Machine-learning estimates, not calculations

1. Ge (Fd-3m), interstitial Ta diffusion, diamond-cubic, charge +1: ML-r2SCAN long-range migration barrier 1.67 eV
2. ceria (CeO2) (Fm-3m), nearest-neighbour pair of the Cl interstitial and an interstitial Na atom: estimated HSE06 energy released by the reaction Cl_i(+1) + Na_i(+1) → Cl_i–Na_i(+2) 0.2 eV
3. rhombohedral LaAlO3 (R-3c), nearest-neighbor pair of Zn replacing an Al atom and Re substituting for La: surrogate HSE06 binding energy of the +2 complex 0.74 eV
4. cubic InP (F-43m), Sb at a site normally held by In and one Si atom in place of a host In atom side by side: ML-estimated HSE06 (remark: shallow levels aren't counted) transition level above valence band (+2/+1) 1.18 eV
5. InGaZnO4 (P2/m), first-neighbour pair formed by substitutional Se on the O site and an empty O lattice site, an ordered alloy: ML-predicted HSE06 binding energy for E_F pinned at the conduction band's bottom 0.44 eV
6. bixbyite In2O3, 1NN complex of Li on the In sublattice with substitutional Al on the In site: estimated HSE06 binding energy of the complex formed via Al_In(0) + Li_In(-2) → Al_In–Li_In(-2) 0.03 eV
7. Ga2O3 (C2/m), Co migration by the interstitial mechanism, β-phase, charge +2: ML-predicted HSE06 migration barrier 0.36 eV
8. rock-salt MgO, single Se atom replacing O and the Sc-on-Mg substitution side by side: ML-predicted HSE06 binding energy of the +2 complex -0.45 eV
9. β-Si3N4, B on Si's site next to C on Si's site: ML-estimated HSE06 binding energy of the neutral pair 0.92 eV
10. SnO (P4/nmm), migration of interstitial silicon, tetragonal, charge +2: ML-predicted HSE06 migration barrier 1.07 eV
11. wurtzite GaN (P63mc), complex of a single O interstitial and the Sn_Ga substitutional defect at nearest-neighbour separation: surrogate HSE06 defect-pair binding energy for Sn_Ga(+1) + O_i(0) → Sn_Ga–O_i(+1) -0.04 eV
12. monoclinic ZrO2, N_O-N_i pair: surrogate HSE06 binding energy for all-neutral constituents 2.35 eV
13. alpha-Al2O3, P on the Al site next to a F interstitial: ML-HSE06 binding energy of the complex formed via P_Al(+2) + F_i(-1) → P_Al–F_i(+1) 1.24 eV
14. 2H-MoS2 (P63/mmc), complex of Mg at a Mo site and Si substituting for Mo: ML-estimated HSE06 energy gain upon Mg_Mo(-1) + Si_Mo(0) → Mg_Mo–Si_Mo(-1) 0.88 eV
15. alpha-quartz SiO2 (P3221), nearest-neighbor pair of substitutional Nb on the Si sublattice and As substituting for Si: ML-predicted HSE06 (remark: shallow levels aren't counted) transition level above valence band (0/-1) 5.69 eV
16. fluorite CaF2, F interstitial beside a Zr_Ca substitution: ML-predicted HSE06 binding energy of the neutral pair 6.58 eV
17. BeO (P63mc), interstitial Au atom [-1], wurtzite: ML-estimated r2SCAN activation energy for migration 0.96 eV
18. polar orthorhombic HfO2, Lu on Hf's site next to a vacancy of O: ML-predicted HSE06 energy gain upon Lu_Hf(-1) + v_O(0) → Lu_Hf–v_O(-1) 0.03 eV
19. hexagonal La2O3 (P-3m1), first-neighbour pair formed by F substituting for O and one W atom in place of a host La atom: ML-estimated HSE06 complex binding energy, F_O(+1) + W_La(-2) → F_O–W_La(-1) 0.53 eV
20. diamond cubic silicon (Fd-3m), complex of an interstitial vanadium atom and a substitutional Mg impurity: ML-estimated HSE06 hybrid DFT (remark: shallow levels aren't counted) transition level above valence band (+1/0) 0.48 eV
21. wurtzite AlN, P(i) in the +1 charge state: surrogate HSE06 migration barrier 1.32 eV
22. ZrSiO4, interstitial Sr atoms [+2], zircon-type: ML-r2SCAN long-range migration barrier 0.43 eV
23. zinc-blende ZnSe, bromine replacing a selenium atom next to yttrium in place of one zinc atom: ML-estimated HSE06 binding energy in the neutral charge state 0 eV
24. 4H-SiC, interstitial Li paired with the Be interstitial at nearest-neighbour distance: estimated HSE06 (remark: shallow levels aren't counted) +3/+1 level below the conduction band minimum 1.79 eV